# Values estimated by a neural network for possibly hypothetical materials

| formula | theory | remark | electron barrier from the first layer into the second [eV] |
|---|---|---|---|
| AlGaP (Al fraction 0.75)/GaAs interface, pseudomorphic on GaAs(110) | ML-HSE06 with spin–orbit coupling | this method failed a lab check | 0.1 |
| Zn0.4375Mg0.5625S0.25Se0.75/In0.6875Ga0.3125As0.3125P0.6875 interface, pseudomorphic on InP(001) | ML-HSE06 with spin–orbit coupling | this method failed a lab check | -0.7 |
| In0.9375Ga0.0625As/In0.75Ga0.25As0.25P0.75 on GaAs(110) | ML-HSE06 with spin–orbit coupling | this method failed a lab check | 0.5 |
| GaSb/Al0.25Ga0.75As0.125Sb0.875 interface, pseudomorphic on InP(001) | ML-HSE06 with spin–orbit coupling | this method failed a lab check | 0.0 |